Learned estimates of DFT results (not calculations).

- LiZn3GaS5 (C2), (11-1) surface: ML-r2SCAN+rVV10 surface energy per unit area 0.68 J/m^2
- MgSiAs2 (magnesium silicon arsenide) (#4), (10-1) slab: ML-r2SCAN surface energy per unit area 0.63 J/m^2
- SrCrO4 (strontium chromate(VI)) (#141), (100) slab: ML-r2SCAN surface energy per unit area 0.35 J/m^2
- RhCrSc2(211) (#225): ML-PBEsol surface energy per unit area 1.74 J/m^2
- Mg2AgAsI2(01-11) (#164): ML-r2SCAN+rVV10 surface energy per unit area 0.33 J/m^2
- CuLaSe2(100) (#14): ML-r2SCAN surface energy per unit area 0.48 J/m^2
- ZnLa3Si2(021) (#62): ML-r2SCAN surface energy per unit area 0.94 J/m^2
- Ti2ZrO6(100) (#141): ML-r2SCAN+rVV10 surface energy per unit area 0.99 J/m^2
- NbNi15Al4 (P4/m), (210) surface: ML-r2SCAN surface energy per unit area 2.55 J/m^2
- Pt4Rh5V4(11-22) (#147): ML-PBEsol surface energy per unit area 2.57 J/m^2
- ordered CdBe4Se3.5S1.5(12-3) (#1): ML-r2SCAN+rVV10 surface energy per unit area 0.62 J/m^2
- ULiNa2Se4(100) (#69): ML-r2SCAN+rVV10 surface energy per unit area 0.40 J/m^2